Output of a DFT surrogate for materials that may not exist:

Task: estimate the ML model of a dielectric-dependent hybrid+SOC result for the BaTiO$_{3}$/Ca$_{0.5}$Pb$_{0.5}$SnO$_{3}$ interface on KTaO$_{3}$(001) (remark: this method failed a lab check).
Answer: conduction band discontinuity ΔE$_{c}$ (positive if higher in Ca$_{0.5}$Pb$_{0.5}$SnO$_{3}$) 0.8 eV

Q: What does an ML model of a dielectric-dependent hybrid+SOC give for the β-Al$_{0.25}$In$_{0.25}$Ga$_{1.5}$O$_{3}$/β-(In$_{0.25}$Ga$_{0.75}$)$_{2}$O$_{3}$ interface on β-Ga$_{2}$O$_{3}$($\bar{2}$01) (remark: this method failed a lab check)?
A: The conduction band discontinuity ΔE$_{c}$ (positive if higher in β-In$_{0.5}$Ga$_{1.5}$O$_{3}$) is -0.3 eV.